A fitted model's guesses for possibly hypothetical materials.

rubidium monophosphide (F-43m) by ML-r2SCAN+rVV10 -> hole mass 1.42 m_e
Mg8Pd2Ti (Immm) by ML-r2SCAN -> predicted band gap 0.00 eV
Ba2Mg2VCoF12 (P2) by ML-HSE06 -> electronic permittivity 2.19
antimony(01-12)/WSSe monolayer (Se side down) contact by ML-r2SCAN+rVV10 -> unrelaxed work of separation 0.35 J/m²
amorphous Zr56Ta30Hf14 oxide by ML-r2SCAN with HSE06's shift (remark: a learned potential made the glass; this method failed a lab check) -> predicted Tauc gap 4.87 eV
junction between strontium hafnate and potassium niobate, (001) orientation, at the in-plane lattice constant of NdScO3 by an ML model of a dielectric-dependent hybrid+SOC (remark: this method failed a lab check) -> electron barrier from the first layer into the second -3.01 eV
Au3Pd4Ta (I4/mmm) by ML-r2SCAN -> formation energy -0.26 eV/atom
copper(II) sulfide (P4/nmm) by ML-r2SCAN+D4 -> shear modulus 17.8 GPa
(001) AuCaNi2 surface (P4/mmm) by ML-PBEsol -> work function 2.72 eV
zirconia (P42/mnm), Nb_Zr defect by ML-PBE0 (remark: further charges may be stable) -> transition level above valence band (0/-1) 4.63 eV
Mg5Ni (C2/m) by ML-r2SCAN -> plasma frequency 5.79 eV
two-layer TaNi2Te3 by ML-r2SCAN+rVV10 (remark: this method failed a lab check) -> work of separation 0.354 J/m²
I4/mmm In(001) on Pnma GdAlO3(110) by ML-r2SCAN+rVV10 (remark: this method failed a lab check) -> work of separation 0.70 J/m²
junction between indium arsenide and Mg0.3125Hg0.6875Se, (001) orientation, at the in-plane lattice constant of InP by ML-HSE06+SOC (remark: this method failed a lab check) -> hole barrier from the first layer into the second 0.56 eV
ordered CaSe0.25S0.75 (P2/c), T = 300 K by ML-r2SCAN -> isotopically pure lattice thermal conductivity 9.6 W/(m K)
Ca3Zn (Pm-3m) by ML-r2SCAN -> shear modulus 12.6 GPa
(111) Al2As3CuGeS2Zn surface (C222), from the bulk band edges by ML-HSE06 -> ionization energy 5.45 eV
a-GeSiSbTe (atomic ratio Ge:Si:Sb:Te = 17:8:22:53) by ML-r2SCAN+rVV10 (remark: a learned potential made the glass) -> density 5.40 g/cm³
FeTaB metallic glass (atomic ratio Fe:Ta:B = 58:17:25) by ML-r2SCAN (remark: a learned potential made the glass; the modulus is about 15% above a fully relaxed glass's) -> Young's modulus 190 GPa
junction between In0.1875Al0.6875Ga0.125N and Ga0.125Al0.875N, (0001) orientation, at the in-plane lattice constant of Al0.1875Ga0.8125N by ML-HSE06+SOC (remark: this method failed a lab check) -> electron barrier from the first layer into the second 0.95 eV
BiN4PZn2 (I-42m) by ML-r2SCAN -> shear modulus 69 GPa
(100) Cu3Pd surface (Pm-3n) by ML-PBEsol -> surface energy 1.81 J/m2
(100) Ga3IrY3 surface (C2/m) by ML-r2SCAN -> work function 3.13 eV
amorphous Al68Cu32 oxide by ML-r2SCAN with HSE06's shift (remark: a learned potential made the glass; this method failed a lab check) -> predicted Tauc gap 4.04 eV